Machine-learning estimates, not calculations

P6_3/mmc ruthenium(10-11) on a P6_3/mmc titanium(10-10) substrate / surrogate r²SCAN+rVV10 / interfacial work of separation: 6.32 J/m²
Fm-3m Al(100) on Pm-3m NdHg(111) / surrogate r²SCAN+rVV10 / interfacial work of separation: 2.03 J/m²
rhodium(111) on an yttrium orthovanadate (110) substrate / surrogate r²SCAN+rVV10 (remark: this method failed a lab check: a work of adhesion's change between two substrates) / interfacial work of separation: 1.01 J/m²
Pnma NdRhO3(100) on a F-43m YNiSb(110) substrate / surrogate r²SCAN+rVV10 / interfacial work of separation: 2.79 J/m²